Calculated results with some random noise added

Task: estimate the approximate HSE06 result for C substituting for O and the Nb-on-Hf substitution on neighbouring sites in monoclinic HfO2 (space group P21/c).
Answer: +2/-1 level, VBM-referenced 2.45 eV